Estimates, from a fitted model

# ML-estimated Young's modulus [GPa]; ML-estimated bulk modulus [GPa]
Zn1.9Sr0.1Te3O8: 53 44.3
Ba0.42Ni4Sb10.4Sn1.6: 110 80
WRh: 410 301
Nb0.96W0.04C (Fm-3m): 480 303
NbCo: 230 221
Li4O10P2W: 100 65
Mn2Te: 55 44.1
Hf4.99Ni0.01Ge4: 210 143
Dy0.8Er1.2O3: 180 151
ZnV2S4: 110 98
Ti0.98Ta0.02C: 460 244
K2CaO2: 64 49.9
Mn2MoSi4: 320 186
Nb8.2Fe4.8: 230 208
SnS1.91Se0.09: 52 30.5
Lu0.3Tb0.7Sb: 100 64
Mn3CuO7: 150 127
HfFeTaMoC4: 380 285
Zr0.99Hf0.01C: 400 222
TaLaSc2O7: 220 156
Ca0.95Ni0.05: 20 18.1
Mg5Se4O13: 120 81
Hf0.95Ta0.05C0.967: 450 248
TiCr5N6: 440 272